Estimates, from a fitted model

Columns: ML-estimated φ [eV]; ML-estimated Young's modulus [GPa]; ML-estimated mean atomic volume [Å³ per atom]; ML-estimated Debye temperature [K]; ML-estimated thermal conductivity [W/(m K)]
Ir0.58Ni0.252Ag0.108Se2 = 5.2 90 19.60 229 2.0
KI$_{0.75}$F$_{0.25}$ = 3.8 19 36.8 154 1.4
SiAs$_2$Te$_4$ = 4.9 54 27.4 197 1.0
Ni$_2$Co = 4.9 220 10.94 463 140
ErO₆₆ = 5.9 14 14.40 210 2.0
Co6Ge6Ir2Ru3 = 4.9 210 12.88 329 6.6
CuGa$_{0.2}$Bi$_{0.8}$P$_2$Se$_6$ = 5.3 34 24.6 175 1.3
Sr0.9Ca0.1Fe2As2 = 2.6 90 19.01 263 2.5
Ir6Co5 = 5.2 370 12.86 394 71
RhB = 4.8 290 9.87 517 40
IrSi$_2$ = 4.9 130 15.04 307 44
Bi$_{0.9}$Sb$_{1.1}$Te$_4$Pb = 5.1 51 32.7 161 0.9
Na$_5$Te$_4$ = 4.1 20 31.0 169 0.8